ordered Mg$_{0.25}$Zn$_{0.75}$S (Pmn2$_1$), (010)-oriented surface
functional: ML-r2SCAN meta-GGA
ionization energy: 6.51 eV